Neural-network predictions for known or invented materials (not calculations):

We ran ML-r²SCAN on Al2GaMg6 (C2/c) and found that its width of hyperbolic range is 0.000 eV.